# Machine-learning estimates for known or invented materials (not simulated directly)

When OsFe/SiO2 is calculated with ML-r²SCAN (remark: a learned potential made the glass; this method failed a lab check), the gate electrode EWF is 4.51 eV. We ran ML-r²SCAN on ScCd/Al2O3 (remark: a learned potential made the glass; this method failed a lab check) and found that its gate electrode EWF is 3.50 eV. We ran ML-r²SCAN on Be3Ni/HfO2 (remark: a learned potential made the glass; this method failed a lab check) and found that its gate electrode EWF is 3.57 eV. When Co3Lu on amorphous HfO2 with 2 O/nm² between them is calculated with ML-r²SCAN (remark: a learned potential made the glass; this method failed a lab check), the gate electrode EWF is 3.77 eV. When TcNb3/HfO2 is calculated with ML-r²SCAN (remark: a learned potential made the glass; this method failed a lab check), the gate electrode EWF is 3.78 eV. When VSi on amorphous ZrO2 is calculated with ML-r²SCAN (remark: a learned potential made the glass; this method failed a lab check), the gate electrode EWF is 4.09 eV. When BaCo/HfSiO4 is calculated with ML-r²SCAN (remark: a learned potential made the glass; this method failed a lab check), the gate electrode EWF is 3.60 eV. When crystalline ScTiN2/Al2O3, with 4.5 interfacial O atoms per nm² is calculated with ML-r²SCAN (remark: a learned potential made the glass; this method failed a lab check), the gate electrode EWF is 4.91 eV. When Pd3Ta/Al2O3 is calculated with ML-r²SCAN (remark: a learned potential made the glass; this method failed a lab check), the gate electrode EWF is 4.54 eV. When crystalline AuLuN2/HfO2, with 4.5 interfacial O atoms per nm² is calculated with ML-r²SCAN (remark: a learned potential made the glass; this method failed a lab check), the gate electrode EWF is 4.64 eV. When Hf3Sn/HfO2 is calculated with ML-r²SCAN (remark: a learned potential made the glass; this method failed a lab check), the gate electrode EWF is 3.50 eV. We ran ML-r²SCAN on Pb3Ti on amorphous ZrO2 (remark: a learned potential made the glass; this method failed a lab check) and found that its gate electrode EWF is 3.91 eV.